Estimates, from a fitted model

Columns: ML-estimated volume per atom [Å³ per atom]; ML-estimated bulk modulus [GPa]; ML-estimated thermal conductivity k [W/(cm K)]
Al2 F10 H2 O1 Sr2, 11.5, 58, 0.0169
CeAs<sub>2</sub>H<sub>2</sub>CO<sub>6</sub> (C2/m), 13.2, 46.7, 0.0177
K3 O12 Se3 Yb1, 16.5, 33.0, 0.0163
As1 Ba1 K1 S3, 29, 21.9, 0.0086
Hg2 I1 Li1 O2, 20, 42.1, 0.0093
Ti0.6Sn0.4Mo7, 15.8, 244, 0.268
Cu2 Er2 S5, 20, 74, 0.0135
Ca1 Li2 Mo2 O8, 13.7, 52, 0.0206
Tl0.06Cr0.94S, 16.3, 75, 0.0218
Dy5 Sb2 Sn2 (Cmce), 28, 65, 0.057
Co2 Sn1 Y1, 16.9, 115, 0.161
GaPH<sub>9</sub>C<sub>3</sub>Br<sub>3</sub>O, 14.7, 9.0, 0.0119
TbMn2B2Au3, 14.7, 142, 0.106
K1 O6 W2 Y1, 12.5, 170, 0.0494
F21 Fe5 Nd2 (P4<sub>1</sub>2<sub>1</sub>2), 14.0, 48.9, 0.0243
B1 Dy1 Tl1, 18.9, 90, 0.159
Pb<sub>0.92</sub>Ge<sub>0.08</sub>Se, 28, 51, 0.0128
Ag3 F14 H6 S1 Sb2, 13.1, 19.5, 0.00430
Dy2LaCl7, 26, 35.8, 0.0089
Eu1 H5 N1 O8 Ta1, 10.5, 46.2, 0.0176
Eu1 Sc4, 29, 39.0, 0.064
Mn3Sn2H12N4O7, 9.3, 52, 0.0217
Os1 Si2, 14.0, 222, 0.199
Ga2 H5 K1 O11 P2 (P2<sub>1</sub>/c), 10.2, 49.6, 0.0197
Cl2 Gd2 O9 Ru2 Y2, 14.8, 101, 0.0293
PbCu2(PO4)2, 12.3, 58, 0.0237
InP<sub>0.04</sub>As<sub>0.96</sub>, 28, 59, 0.131
Cs2NaLa0.75Pr0.25Br6, 38, 15.4, 0.00447
Nd5Ru2O12, 13.8, 151, 0.0251
KSi2P3O12, 12.1, 64, 0.0387
Al12 Cr1 Dy4, 18.6, 91, 0.153
Ba2 Eu1 O6 Si1, 14.9, 113, 0.0321